Estimates for ideal, clean interfaces

estimated r2SCAN+rVV10 predicts that P4/mmm FePt(101) on Ccce AuSn4(010) has a work of separation (WoS) of 2.44 J m-2. estimated r2SCAN+rVV10 predicts that I4/mmm Gd2BiO2(001) on P63mc BeO(10-10) (remark: this method failed a lab check: work of separation) has a work of separation (WoS) of 1.56 J m-2.